Rough figures, taken from calculations and perturbed at random.

Within the approximate r2SCAN approximation, the E(d = 4.37 Å) − E(nearest pair) for q = +2 (lowest found) for the complex formed by a S dopant on a N site and an O dopant on a N site in AlN (aluminum nitride) takes the value -0.1 eV.
The table lists the approximate HSE06 migration energy (Em) for three-dimensional transport for vacancy-assisted diffusion of substitutional Sn on Si sites in Si (silicon) (q = 0) (remark: In r2SCAN, at the lowest form, the triplet lies only +0.04 eV from the closed shell before it relaxes, and it has a path only in the smaller cell) as 1.99 eV.
The approximate HSE06 value of the migration energy (Em) for three-dimensional transport for Hf migration by the interstitial mechanism in Si (Fd-3m, diamond-cubic, charge 0, unpaired electrons: 2) (remark: If the spin changes on the way, to 0 unpaired electrons, the barrier in HSE06 could be as low as 2.17 eV) is 2.3 eV.
Turning to the Zn impurity in HCP Co at T = 400 K, the approximate r2SCAN segregation energy at the most favorable site amounts to -0.4 eV.
For the In₀.₀₆₂₅Al₀.₆₂₅Ga₀.₃₁₂₅N/gallium nitride heterojunction on ZnO(0001), the barrier height for electrons going from the first layer to the second layer at the approximate HSE06 + SOC level of theory is -0.29 eV.
Approximate r2SCAN predicts the E(d = 4.47 Å) − E(nearest pair) for q = +2 (lowest found) for the complex formed by a Ge dopant on an Y site and a F dopant on an O site in bixbyite yttrium(III) oxide to be about 0.8 eV.
Approximate HSE06 + SOC | Se for Ge in plane 3 (site 5, with 2 Ge and 2 Si as neighbours) at a contact of amorphous Ti0.50(Si,Ge)0.50 on Si0.5Ge0.5, wide sample 7 | change in n-type Schottky barrier height | about -0.43 eV
With approximate r2SCAN, the relative energy E_rel at the aluminum site in the 1st atomic plane of In₀.₅Al₀.₅P (main interface site taken as zero) for Sn in place of Al, Ga or In at the interface of In0.5Al0.5P on In0.5Ga0.5P(001) (1.55×10¹⁴ per cm²) is about 0.03 eV.
